About these data: all values are estimated by a machine-learned model of the named method and are neither calculated nor measured. Some random noise has been added.

The table lists the estimated HSE06 pairwise binding energy for the Zr-on-Si substitution in the first coordination shell of a single Co atom replacing Ge in SiGe, ordered as zinc blende (the real alloy is random) (remark: all defects neutral) as 1.0 eV.
In this work, the total binding energy for a vacancy decorated with three Se on adjacent substitutional sites in Si (Fd-3m) (remark: all defects neutral) at the estimated HSE06 level is 8.1 eV.
We report the estimated r2SCAN relaxed work of separation for In(101) deposited over S at 10.5 atoms per nm² on Ta-ended TaN(0001) (tungsten carbide structure) (remark: not checked against measurements) as about 0.0 J/m2.
When a substitutional C atom as a nearest neighbour of Na at a site normally held by Ge in Ge is treated with estimated HSE06, the defect binding energy (pair and separate parts all uncharged, positive means bound) is 1.6 eV.
We report the estimated r2SCAN dopant segregation energy for an interstitial Co atom at the buried interface of Nb-covered SiGe(001) (remark: an idealized interface) as -2.8 eV.
For the complex binding energy (sum of the two neutral formation energies minus that of the neutral pair) of a single Sc atom replacing Si adjacent to substitutional Re on the Si site in SiGe (F-43m), estimated HSE06 yields 0.8 eV.
As for an extra Pt atom between lattice sites at the interface between amorphous Si0.9Ge0.1O2 and Si(001) (remark: an idealized interface; a learned potential made the glass), the segregation energy (negative when the best interface site is more stable than a site inside the semiconductor) with estimated r2SCAN comes out at -0.4 eV.
What does estimated r2SCAN+rVV10 give for the relaxed work of separation (cost per unit area of detaching the film, with the impurity on the more favourable face) of an overlayer of Au(111) on Pt-ended delafossite-type PtCoO2(0001) with B at 0.14 monolayer coverage at the buried interface (remark: this method has passed no lab check, and failed one on pairs that react)? 3.26 J/m².
The estimated r2SCAN result for the interfacial work of separation (both surfaces relaxed, impurity retained by the one that binds it more strongly) of TiN(001) deposited over O at 0.44 monolayer coverage on Ta2C(01-12) (anti-CdI2 structure) (remark: not checked against measurements) is 0.8 J/m2.
Modelling Ni(111) bonded to Al2O3(100) (β-gallia structure) with 10.2 atoms of C per square nanometre in between (remark: not checked against measurements) with estimated r2SCAN, one finds that the impurity-modified work of separation is 0.2 J/m².
What does estimated HSE06 give for the neutral-state binding energy of a defect pair in TiO2 (I41/amd) with one S atom in place of a host O atom next to an interstitial Sc atom? 0.5 eV.
In this work, the segregation energy per dopant atom for the N-on-Si substitution at the boundary between SiGe(110) and a film of GdSi (remark: an idealized interface) at the estimated r2SCAN level is about -3.4 eV.
